Mg₂Zn₄P₂RuRh₂ (#122)
functional: ML-HSE
estimated band gap: 0.00 eV

Te₂K₂O₇ (#15)
functional: ML-r²SCAN
bulk modulus: 56 GPa

Cr (110)–Si-terminated Ti₃SiC₂ (0001) interface
functional: ML-r²SCAN+rVV10
remark: this method failed a lab check
work of separation: 4.18 J/m²

KMnGa₂(PO₄)₃·2H₂O (#15)
functional: ML-r²SCAN+U
estimated band gap: 3.96 eV